Surrogate-model predictions

Compound; System; Method; Binding energy (attraction positive) for Ca_Zn(0) + v_Zn(-1) → Ca_Zn–v_Zn(-1) [eV]
wurtzite ZnO; Ca on Zn's site next to a vacancy of Zn; surrogate HSE06; 0.35